Learned estimates of DFT results for possibly hypothetical materials (not first-principles results):

Compound	Space group	Theory	Bulk modulus [GPa]
orthorhombic B7As2Te2	No. 44	ML-r²SCAN	77
orthorhombic Sr2LaNbN4	No. 31	ML-r²SCAN	82
monoclinic Tl4V7Se14	No. 6	ML-r²SCAN	33.7
tetragonal GeGa2MgN4	No. 82	ML-r²SCAN	181